# A fitted model's guesses

ML-r2SCAN+rVV10 run on Np2LaK3Te6 (space group C2/m) finished: estimated band gap = 1.13 eV
ML-r2SCAN+rVV10 run on SnCuFe3AlSc (space group P-31m) finished: estimated band gap = 0.00 eV